# Surrogate-model predictions (not first-principles results)

Calculations on La₂HfCl₃F₇ in Pnma with ML-HSE06 yield a birefringence Δn of 0.046.